Mg₀.₅K₀.₅Ca₂Sb₂ [I4/mmm] has an ML-estimated c-axis lattice constant of 16.12 angstroms.